Estimated by a model fitted to DFT

compound & theory & remark & result \\
\hline
MnSb(10$\bar{1}$0) [P6$_{3}$/mmc] on a RbO(013) [Immm] substrate & surrogate r2SCAN+rVV10 & this method failed a lab check: work of separation & work per unit area to separate the interface into two free surfaces 0.3 J/m2 \\
V(100) [Im$\bar{3}$m] on a CeO$_{2}$(110) [Fm$\bar{3}$m] substrate & surrogate r2SCAN+rVV10 & this method failed a lab check: work of separation & work per unit area to separate the interface into two free surfaces 3 J/m2 \\
TiAl-terminated Ti$_{3}$AlC(001)–TiN(001) interface & surrogate r2SCAN+rVV10 & this method has passed no lab check, and failed one on pairs that react & reversible work per unit area to separate the interface into two free surfaces 1.7 J/m2 \\
YP(100) [Fm$\bar{3}$m] on a Co$_{2}$MnGe(100) [Fm$\bar{3}$m] substrate & surrogate r2SCAN+rVV10 & - & work per unit area to separate the interface into two free surfaces 3.2 J/m2 \\
Pd$_{4}$Se(100) [P$\bar{4}$2$_{1}$c] on a CuAl(10$\bar{1}$) [C2/m] substrate & surrogate r2SCAN+rVV10 & - & work per unit area to separate the interface into two free surfaces 4.2 J/m2 \\
CoSi$_{2}$(111) [Fm$\bar{3}$m] on a Co$_{2}$Al$_{9}$(101) [P2$_{1}$/c] substrate & surrogate r2SCAN+rVV10 & - & work per unit area to separate the interface into two free surfaces 3.3 J/m2 \\
Si$_{2}$N$_{2}$O(110)–Ce(111) interface & surrogate r2SCAN+rVV10 & this method failed its lab check & reversible work per unit area to separate the interface into two free surfaces 2.6 J/m2 \\
Ag(100) [Fm$\bar{3}$m] on an YB$_{12}$(111) [Fm$\bar{3}$m] substrate & surrogate r2SCAN+rVV10 & - & work per unit area to separate the interface into two free surfaces 2.4 J/m2 \\
Fm-3m Ir(111) on Ibam V6Si5(010) & surrogate r2SCAN+rVV10 & - & work per unit area to separate the interface into two free surfaces 5.3 J/m2 \\
Fm-3m Au(110) on R-3 BaSnF6(01-12) & surrogate r2SCAN+rVV10 & this method failed a lab check: work of separation & work per unit area to separate the interface into two free surfaces 0.5 J/m2 \\
F-43m BN(110) on C2/c NdNbO4(010) & surrogate r2SCAN+rVV10 & - & work per unit area to separate the interface into two free surfaces 1.5 J/m2 \\
CrB$_{4}$(101) [Pnnm] on an AlAs(100) [F$\bar{4}$3m] substrate & surrogate r2SCAN+rVV10 & this method failed a lab check: work of separation & work per unit area to separate the interface into two free surfaces 1.8 J/m2 \\
YSF(0001) [P6$_{3}$/mmc] on a RbSmO$_{2}$(10$\bar{1}$4) [R$\bar{3}$m] substrate & surrogate r2SCAN+rVV10 & - & work per unit area to separate the interface into two free surfaces 1.1 J/m2 \\
TaSe$_{3}$(001) [P2$_{1}$/m] on a ScNi$_{2}$(100) [Fd$\bar{3}$m] substrate & surrogate r2SCAN+rVV10 & - & work per unit area to separate the interface into two free surfaces 2.5 J/m2 \\
Fm-3m Ir(100) on P-42m AgIn5Se8(001) & surrogate r2SCAN+rVV10 & this method failed a lab check: work of separation & work per unit area to separate the interface into two free surfaces 1.8 J/m2 \\
Pm-3m MgPd(100) on Pmn21 TaIrTe4(001) & surrogate r2SCAN+rVV10 & - & work per unit area to separate the interface into two free surfaces 1.3 J/m2 \\